Estimated by a model fitted to DFT

CuRhO2(01-12)/Ba2PdF6(100) | estimated r2SCAN+rVV10 | ideal work of separation (W_sep): 1.36 J m⁻²
Ta2Ni(110)/ZrSiO4(110) | estimated r2SCAN+rVV10 (remark: this method failed a lab check: work of separation) | ideal work of separation (W_sep): 2.08 J m⁻²
ScSe(100)/V3B4(001) | estimated r2SCAN+rVV10 | ideal work of separation (W_sep): 2.09 J m⁻²
R-3m As(0001) on P42/mnm RuO2(100) | estimated r2SCAN+rVV10 | ideal work of separation (W_sep): 0.7 J m⁻²
Ga(010) on C-ended WC(0001) (tungsten carbide structure) | estimated r2SCAN+rVV10 (remark: this method has passed no lab check, and failed one on pairs that react) | separation work: 3.62 J m⁻²
Nb2GaC(0001)/LaMg(110) | estimated r2SCAN+rVV10 | ideal work of separation (W_sep): 2.73 J m⁻²
Nb3Ge(100)/NbAs(103) | estimated r2SCAN+rVV10 | ideal work of separation (W_sep): 2.91 J m⁻²
MoN-terminated δ-MoN-structured MoN(11−20)–Al(111) interface | estimated r2SCAN+rVV10 (remark: this method has passed no lab check, and failed one on pairs that react) | separation work: 3.2 J m⁻²